Surrogate-model predictions for real and hypothetical materials (not simulated directly)

compound & method & remark & electron Schottky barrier [eV] \\
\hline
AlN(000$\bar{1}$)–MoNi$_{4}$ interface & ML-r2SCAN with HSE06 band edges & this method failed a lab check & 3.02 \\
SiGe(001)–TaSi$_{2}$ interface & ML-r2SCAN with HSE06 band edges & this method failed a lab check & 0.70 \\